Surrogate-model predictions for known or invented materials:

crystal, symmetry, system, functional, remark, result
orthorhombic hydronium nitrate, Pna21, -, ML-r²SCAN, -, shear modulus 7.5 GPa
trigonal CaBeO2, P3121, substitutional N on the O site (N_O), ML-DD-RSH-CAM, further charges may be stable, (+/0) donor level above the valence band 2.60 eV
Li3Rh2PuS6, C2/m, "Li vacancy, in the growth that favours it most", ML-r2SCAN with HSE06 band edges, further charges may be stable, formation energy (E_F = E_g/2) 0.39 eV
melt-quenched amorphous As32Ge4Si6Se58, -, -, an ML model of a learned potential, -, mass per unit volume 3.98 g/cm³